Properties predicted by machine learning for possibly hypothetical materials

| Crystal | Space group | Method | Energy of formation including the spin-orbit interaction [eV/atom] |
|---|---|---|---|
| Ta3Sb3Mo8Se8 | P4_2/mmc | ML-r2SCAN | -0.51 |